ML-r2SCAN+rVV10 predicts that triclinic C₂₅H₃₁O₂Al [P1] has a conduction-band effective mass of 8 m₀.
an ML model of a dielectric-dependent hybrid + spin-orbit coupling gives β-In₀.₂₅Ga₁.₇₅O₃/β-Al₁.₅In₀.₅O₃ on β-In₀.₅Ga₁.₅O₃(−201) (remark: this method failed a lab check) a band offset CBM(β-Al₁.₅In₀.₅O₃) − CBM(β-In₀.₂₅Ga₁.₇₅O₃) of 1.0 eV.
ML-r2SCAN gives PtTl on Al₂O₃ (remark: a learned potential made the glass) a rigid work of separation of 0.3 J/m².
ML-r2SCAN+rVV10 gives monoclinic Sr₄Ho₃Mn₂In₃Te₁₅ [P2₁/c] a conduction-band effective mass of 0.6 m₀.
ML-r2SCAN+rVV10 gives a two-layer HfCu₂Se₄ slab (remark: this method failed a lab check) an ideal work of separation of 0.35 J/m².
ML-r2SCAN gives the tetragonal SrLa₂Ni₂ThO₈ (100) surface [P4/nbm] a γ_surf of 1.1 J/m².
ML-r2SCAN predicts that V at infinite dilution in cubic iridium (Ir) [Fm-3m] has a heat of solution with respect to the pure elemental solute of -2.0 eV.
ML-r2SCAN gives cubic BaTiTeO₆ [F-43m] (remark: without LO-TO splitting) a highest phonon wavenumber at q = 0 (without LO–TO splitting) of 784 cm-1.
ML-r2SCAN predicts that triclinic MgTa₄AlGaSnRu₅ [P-1] has a predicted electronic band gap of 0.3 eV.
ML-r2SCAN+rVV10 gives CaO(001) covered by Cu(001) (remark: this method failed a lab check) a work of separation W_sep of 0.9 J/m².
ML-r2SCAN with HSE06 band edges gives a vacancy on the palladium sublattice (V_Pd) in orthorhombic palladium dioxide (PdO₂) [Pbcn] (remark: further charges may be stable) a (0/1-) level relative to the valence band maximum of 0.9 eV.
ML-r2SCAN+D3 gives amorphous Ga₀.₈₁Ge₀.₁₉ (remark: a learned potential made the glass) a predicted gap without tail states of 1.7 eV.
ML-r2SCAN+D3 predicts that amorphous Ge21Si14Se17Te48 (remark: a learned potential made the glass) has a predicted gap without tail states of 1.2 eV.
ML-HSE06 on a learned potential's paths gives calcium hopping between interstitial positions in tetragonal Ca₃Ga₂O₆ [I4/mmm] (ion charge: 2, path: the easiest) a migration energy of 0.4 eV.
ML-r2SCAN+rVV10 with HSE06 band edges predicts that ZnO(10−10) covered by CuZn(110) has an n-type barrier height of 0.3 eV.
ML-HSE06 predicts that orthorhombic sodium alanate (NaAlH₄) [Pban] has a predicted electronic band gap of 5.4 eV.
ML-r2SCAN predicts that tetragonal Ag₂Cu₂O₃ [I4₁/amd] has an ion-clamped dielectric constant (r²SCAN) of 7.6.
ML-r2SCAN+rVV10 with HSE06 band edges gives α-cristobalite-type SiO₂(101) covered by RuAl(110) an n-type barrier height of 3.7 eV.
ML-r2SCAN+rVV10 with HSE06 band edges predicts that NaTaO₃(010) covered by Pd(111) has an n-type barrier height of 1.1 eV.
ML-r2SCAN with HSE06 band edges gives a cadmium antisite on the germanium site (Cd_Ge) in tetragonal CdAl₂GeAs₄ [I-4] (remark: further charges may be stable) a (0/1-) level relative to the valence band maximum of 0.1 eV.
ML-r2SCAN predicts that Sc2GaAl2 [Cmmm] has a predicted electronic band gap of 0.0 eV.
ML-r2SCAN with HSE06 band edges predicts that NbAl₃/ZnO(000-1) (remark: this method failed a lab check) has an n-type barrier height of -0.2 eV.
ML-r2SCAN with HSE06 band edges predicts that tin-site silver (Ag_Sn) in tetragonal ordered Sn₀.₂₅Si₀.₇₅ [P-4m2] (Δμ at the growth limit of lowest defect ΔHf) (remark: further charges may be stable) has a midgap formation energy of 2.2 eV.
ML-r2SCAN predicts that the Zr–Zn antisite pair in hexagonal La₃Zr₃TaZn₆Rh [P-6m2] (charge: 0) has an antisite pair formation energy (nearby sites) of 0.9 eV.
ML-r2SCAN with HSE06's shift gives amorphous As₀.₃Se₀.₂₁S₀.₄₉ (remark: a learned potential made the glass; this method failed a lab check) a predicted Eg (Tauc) of 1.9 eV.
ML-HSE06 predicts that cubic Y₂ScTe₄ [Fd-3m] has a predicted electronic band gap of 0.0 eV.
ML-r2SCAN with HSE06 band edges predicts that mercury-site lanthanum (La_Hg) in stannite Cu₂HgSnS₄ (remark: further charges may be stable) has a (1+/0) level relative to the valence band maximum of 0.7 eV.
ML-r2SCAN+rVV10 predicts that a two-layer BaSnF₄ slab (remark: this method failed a lab check) has an ideal work of separation of 0.32 J/m².
ML-r2SCAN+rVV10 predicts that amorphous Sn₀.₃₈Ge₀.₂₁Se₀.₄₁ (remark: a learned potential made the glass) has a density ρ of 5.4 g/cm3.
ML-r2SCAN gives rhombohedral Sn₃BiAs₃Se₈ [R-3m] a predicted electronic band gap of 0.0 eV.
an ML model of a learned potential gives amorphous Ge₀.₈₃Ti₀.₁₇O₂ a density ρ of 3.3 g/cm3.
ML-r2SCAN gives Nb₃Ga on HfO₂ (remark: a learned potential made the glass; this method failed a lab check) an effective metal work function of 3.8 eV.